Surrogate-model predictions

| formula | symmetry | case | functional | remark | charge-state transition level (2+/+) referenced to the VBM [eV] |
|---|---|---|---|---|---|
| θ-Al2O3 | C2/m | Sr on Al's site next to interstitial C | ML-predicted DFT-HSE06 | shallow levels aren't counted | 1 |